Within ML-r²SCAN, triclinic AuRhY$_3$ [P-1] is found to have a resistivity × MFP along the best axis of 20.7 ×10⁻¹⁶ Ω m².